# Properties predicted by machine learning for possibly hypothetical materials

ML-DFT (PBEsol) run on Hf3Nb2Sn7Mo2Pt15 [Amm2, no. 38] finished: phonon-limited resistivity at 300 K = 62 μΩ cm
ML-r2SCAN meta-GGA run on Hf2TiAlB4 [P63/mmc, no. 194] finished: phonon-limited resistivity at 300 K = 15.7 μΩ cm
ML-r2SCAN meta-GGA run on CaPtZn [Cmcm, no. 63] finished: phonon-limited resistivity at 300 K = 13.5 μΩ cm
ML-r2SCAN meta-GGA run on Re3Ru2OsP3 [Amm2, no. 38] finished: phonon-limited resistivity at 300 K = 86 μΩ cm
ML-r2SCAN meta-GGA run on diiron triselenide (Fe2Se3) [C2/m, no. 12] finished: phonon-limited resistivity at 300 K = 132 μΩ cm
ML-r2SCAN meta-GGA run on LuTi3Be4Ga3Si [P-6m2, no. 187] finished: phonon-limited resistivity at 300 K = 27.3 μΩ cm
ML-PBEsol + spin-orbit coupling run on V30Pd3Ru2Pt5 [Amm2] finished: phonon-limited resistivity at 300 K = 71 μΩ cm
ML-r2SCAN meta-GGA run on Y2CoVN4 [P21/c, no. 14] finished: phonon-limited resistivity at 300 K = 97 μΩ cm
ML-r2SCAN meta-GGA run on Cu32Si7Ge12As7 [Pmm2] finished: phonon-limited resistivity at 300 K = 24.2 μΩ cm
ML-PBEsol + spin-orbit coupling run on HfCoGa5 [P4/mmm, no. 123] finished: phonon-limited resistivity at 300 K = 17.1 μΩ cm
ML-r2SCAN meta-GGA run on NdIrIn2 [Cmcm, no. 63] finished: phonon-limited resistivity at 300 K = 39.2 μΩ cm
ML-r2SCAN meta-GGA run on YZr2W9 [I4/mmm] finished: phonon-limited resistivity at 300 K = 21.1 μΩ cm